Approximate values: calculated results with some random noise added.

Entry for Ge on In's site next to Si on In's site in bixbyite In2O3 (Ia-3): approximate HSE06 E_bind (energy cost of separating the pair) for Ge_In[+1] + Si_In[+1] -> (Ge_In–Si_In)[+2] = 0.0 eV.
Within the approximate HSE06 approximation, the E_bind (energy cost of separating the pair) for Au_Si[-1] + In_Si[-1] -> (Au_Si–In_Si)[-2] for the In–Au complex (In_Si–Au_Si) in diamond cubic Si (Fd-3m) takes the value 0.7 eV.
Here the E_bind (energy cost of separating the pair) for Zr_Si[0] + Zr_Si[0] -> (Zr_Si–Zr_Si)[0] for Zr on Si's site next to Zr on Si's site in α-quartz SiO2 (P3221) is given by approximate HSE06 as about 0.1 eV.
The value we adopt for the approximate HSE06 E_bind (energy cost of separating the pair) for C_Si[-2] + C_Si[0] -> (C_Si–C_Si)[-2] of C on Si's site next to C on Si's site in beta-Si3N4 (P63/m) is about 1.92 eV.
Next is the F–Mg complex (F_i–Mg_Si) in 4H-SiC (P6_3mc), where approximate HSE06 puts the E_bind (energy cost of separating the pair) for Fermi energy at the conduction band edge at -0.17 eV.
The approximate PBE0 result for the E_bind (energy cost of separating the pair) for N_O[0] + Si_Ge[0] -> (N_O–Si_Ge)[0] of N on O's site next to Si on Ge's site in α-quartz GeO2 (P3121) is -0.3 eV.
Modelling the Se–C complex (Se_P–C_P) in cubic InP (F-43m) with approximate HSE06, one finds that the E_bind (energy cost of separating the pair) for Fermi energy at the valence band edge is about 0.25 eV.
Approximate r2SCAN | Nb on W's site next to P on Se's site in 2H-WSe2 (P63/mmc) | E_bind (energy cost of separating the pair) for Nb_W[-1] + P_Se[0] -> (Nb_W–P_Se)[-1] | -0.3 eV
For Mg on Hf's site next to Nb on Hf's site in monoclinic HfO2 (P21/c), we find the approximate HSE06 E_bind (energy cost of separating the pair) for Mg_Hf[-2] + Nb_Hf[0] -> (Mg_Hf–Nb_Hf)[-2] to be 0.31 eV.
For the vacancy–Ga complex (V_O–Ga_Al) in theta-Al2O3 (remark: Ga_Al–v_O(+2) has rearranged away from the named sites), we find the approximate HSE06 E_bind (energy cost of separating the pair) for Fermi energy at the valence band edge to be -0.1 eV.
The approximate HSE06 functional places the E_bind (energy cost of separating the pair) for Hf_In[+1] + O_i[-2] -> (Hf_In–O_i)[-1] for the O–Hf complex (O_i–Hf_In) in monoclinic InGaZnO4 (P2/m, ordered alloy phase) at 1.10 eV.
Approximate HSE06 E_bind (energy cost of separating the pair) for Fermi energy at mid-gap for the H–Nb complex (H_i–Nb_Zr) in monoclinic ZrO2 (P2_1/c): -0.2 eV.
